These calculated values have been blurred a little, so none is exact.

For Al₀.₈₇₅Ga₀.₁₂₅As₀.₆₂₅P₀.₃₇₅/GaAs on a (110) GaAs substrate, the approximate HSE06 with spin–orbit coupling valence band discontinuity ΔE_v (positive if higher in Al₀.₈₇₅Ga₀.₁₂₅As₀.₆₂₅P₀.₃₇₅) is -0.53 eV.
With exchange and correlation described by approximate r2SCAN+rVV10 with HSE06 band edges, the p-SBH for F-43m YNiBi(110) with a Pm-3m AuZn(110) overlayer (remark: this method failed a lab check: a barrier's change between two metals on one substrate) is 0.64 eV.
The 3D migration barrier obtained with approximate r2SCAN meta-GGA for Va_Zr-mediated Cu_Zr diffusion in ZrN (Fm-3m, cubic, rock-salt) is about 2.7 eV.
The approximate r2SCAN meta-GGA data give the dopant–vacancy binding energy (positive for a bound pair) for Va_Ti-mediated W_Ti diffusion in Ti (P6₃/mmc, hexagonal, hcp) as 0.21 eV.
Q: What is the approximate r2SCAN+rVV10 interfacial work of separation for a film of Au(001) on TaN-terminated Ta₂N(−12−11)? A: about 3.71 J m⁻².
Checked the approximate LDA (VASP, on a learned potential's structure, mesh ang: 32) E_seg per defect for a (10-11) grain boundary in Ru with P in hole 2 and got 0.01 eV.
According to approximate r2SCAN+rVV10 with HSE06 band edges, the valence band discontinuity ΔE_v (positive if higher in In₂Se₃-tet) for a BiITe/In2Se3-tet heterobilayer (remark: this method failed a lab check: barrier for holes) equals 0.7 eV.
The value we adopt for the approximate PBE0 association energy (isolated defects minus complex) for Mg_Si[2-] + O_N[1+] → (Mg_Si–O_N)[1-] of substitutional magnesium on the silicon site next to substitutional oxygen on the nitrogen site in β-Si₃N₄ (P6₃/m, hexagonal) is about 2.74 eV.
Q: What is the approximate r2SCAN+rVV10 interfacial work of separation for Sb(0001) on BeO(10−10) (wurtzite structure) (remark: this method failed a lab check: a work of adhesion's change between two substrates)? A: about 0.44 J m⁻².
For F on O's site next to Zr on Si's site in alpha-quartz SiO2 (P3221) (remark: the host may rearrange around F_O(0)), the approximate HSE06 hybrid DFT association energy (isolated defects minus complex) for neutral defects is 0.40 eV.
The segregation energy E_seg from the bulk obtained with approximate r2SCAN (VASP, relaxed, spin orbit: False) for the In-for-Si substitution at plane 2, site 4 (4-fold coordinated by Si) in a-Ti₀.₃₃Si₀.₆₇-on-Si contact sample 4 is -0.85 eV.
Approximate HSE06 hybrid DFT | substitutional sulfur on the oxygen site next to a vacant hafnium site in monoclinic HfO₂ (P2₁/c, monoclinic) (remark: S_O–v_Hf can rearrange into a lower defect) | metastable E_CBM - E(3-/2-) | about 2.2 eV
The approximate LDA (VASP, on a learned potential's structure) prediction for the E_seg per defect of the second variant of the (10-14) grain boundary in ruthenium with oxygen occupying interstice 2 is -2.79 eV.
